Learned estimates of DFT results for materials that may not exist (not simulated directly)

Task: estimate the ML-DFT-r2SCAN result for a (112)-oriented Cs$_{2}$Ga$_{19}$Sb$_{5}$As$_{16}$ surface [I$\bar{4}$m2].
Answer: E$_{vac}$ − E$_{VBM}$ 4.44 eV

Q: What does ML-DFT-r2SCAN give for NdMgGa [P$\bar{6}$2m]?
A: The elastic shear modulus is 44.0 GPa.

Task: estimate the ML-DFT-r2SCAN result for Ta$_{2}$FeTc$_{2}$Ge$_{2}$Os [Imm2].
Answer: plasma frequency ω$_{p}$ 1.97 eV

Q: What does ML-DFT-r2SCAN give for crystalline V3HfN4 on amorphous HfO2 (remark: a learned potential made the glass)?
A: The work per unit area to separate the interface without relaxation is 2.00 J m-2.